Estimates, from a fitted model

Columns: ML-estimated average volume per atom [Å³]; ML-estimated Debye temperature [K]; ML-estimated total thermal conductivity [W/mK]
P2_1/m FK2LuO10Pt4: 13.44 306 3.37
barium potassium aluminum antimonide (Ba3K3AlSb4): 38.4 165 0.80
cobalt nickel antimonide (CoNiSb6): 23.2 263 10.1
intermetallic RbAl6Cu4: 17.11 394 47.0
Ta3La9As2O24: 14.48 378 1.31
VTlKHO3: 15.69 244 1.24
As1.94P0.06S3: 24.0 199 1.60
HfSr3Sb2Bi5: 31.4 151 6.7